Q: What does ML-r²SCAN+rVV10 give for trigonal Ca₃O₂Se [P3̄m1, No. 164] (absolute temperature 300 K)?
A: The percentage contribution of tunneling to thermal conductivity is 2.6.

Task: estimate the ML-r2SCAN result for orthorhombic SrYAgS₃ [Pnma, No. 62] (absolute temperature 300 K).
Answer: percentage contribution of tunneling to thermal conductivity 13.6

Task: estimate the ML-r2SCAN result for BaNb2O6 [C2221] (at 300 K).
Answer: percentage contribution of tunneling to thermal conductivity 32.6

Q: What does ML-r²SCAN+U give for NiMoO4 [Cmcm] (at 300 K)?
A: The percentage contribution of tunneling to thermal conductivity is 2.9.

Q: What does ML-r²SCAN+rVV10 give for monoclinic BiSb₃Te₆ [Cm, No. 8] (absolute temperature 300 K)?
A: The percentage contribution of tunneling to thermal conductivity is 12.4.

Task: estimate the ML-r2SCAN result for monoclinic MgSi₇N₁₀ [Pc, No. 7] (absolute temperature 300 K).
Answer: percentage contribution of tunneling to thermal conductivity 1.5

Q: What does ML-r2SCAN give for tetragonal Zn₂TiO₄ [I4̄2d, No. 122] (absolute temperature 300 K)?
A: The percentage contribution of tunneling to thermal conductivity is 3.7.

Task: estimate the ML-r²SCAN+U result for monoclinic Sr₂FeTaO₆ [P2₁/c, No. 14] (absolute temperature 300 K).
Answer: percentage contribution of tunneling to thermal conductivity 20.6

Task: estimate the ML-r²SCAN+U result for monoclinic Ba₂MnCrO₆ [C2/m, No. 12] (absolute temperature 300 K).
Answer: percentage contribution of tunneling to thermal conductivity 9.3

Q: What does ML-r2SCAN give for rhombohedral CdHVO₃ [R3̄, No. 148] (absolute temperature 300 K)?
A: The percentage contribution of tunneling to thermal conductivity is 10.1.

Q: What does ML-r²SCAN+U give for triclinic ZnIn₂Ni₂B₂O₁₀ [P1̄, No. 2] (absolute temperature 300 K)?
A: The percentage contribution of tunneling to thermal conductivity is 6.2.

Q: What does ML-r2SCAN give for orthorhombic Y₂MoO₅ [Pna2₁, No. 33] (absolute temperature 300 K)?
A: The percentage contribution of tunneling to thermal conductivity is 10.5.